# Approximate values from a learned model for materials that may not exist (not simulated directly)

[ML-r2SCAN+U] CrGa3Au2F18 (space group C2/m): average sound velocity = 2.52 km/s